ML estimates for materials that may not exist (not first-principles results)

hexagonal Cu$_2$V$_3$Ca (P6/mmm)
functional: ML-r²SCAN
spectral width of the indefinite-permittivity range: 0.000 eV

ScLa3Pt (Pm-3m)
functional: ML-r²SCAN
electronic DOS at the Fermi energy: 1.21 per eV per atom